Crystal & Symmetry & Method & Remark & Result \\
\hline
BaAg₂SiO₄ & I222, #23 & ML-r2SCAN meta-GGA & - & ΔEf -2.0 eV per atom \\
amorphous 66.3SiO₂–16.3Y₂O₃–17.4CaO (mol%) & - & ML-r2SCAN meta-GGA & a learned potential made the glass & dielectric constant κ (static) 9 \\
junction between β-Al₀.₅In₀.₂₅Ga₁.₂₅O₃ and β-Al₀.₅Ga₁.₅O₃, coherently strained to (001)-oriented β-Al₀.₇₅In₀.₂₅GaO₃ & - & an ML model of a dielectric-dependent hybrid+SOC & this method failed a lab check & band offset CBM(β-Al₀.₅Ga₁.₅O₃) − CBM(β-Al₀.₅In₀.₂₅Ga₁.₂₅O₃) 0.2 eV \\
WS₂(0001) (P6₃/mmc) on top of MoTe₂(0001) (P6₃/mmc) & - & ML-r²SCAN+rVV10 with HSE06 band edges & - & band offset VBM(WS₂) − VBM(MoTe₂) -0.3 eV \\
C₁₇H₁₈OS₂ & Iba2, #45 & ML-r²SCAN+rVV10 & - & effective mass of electrons 5 m₀ \\
Ge₁₁H₉N₃O₄ & P2₁/m, #11 & ML-HSE06 hybrid DFT & - & predicted VBM–CBM gap 2.5 eV \\
amorphous SiO₂/HfO₂ with a mixed-oxide dipole layer (50% In, 50% Ti) & - & ML-r2SCAN meta-GGA & a learned potential made the glass; this method failed a lab check; the HfO2 is largely crystalline & threshold voltage shift ΔVth -0.09 V \\
Sc2Te2Se & P3112 & ML-r²SCAN+rVV10 & - & predicted VBM–CBM gap 0.5 eV \\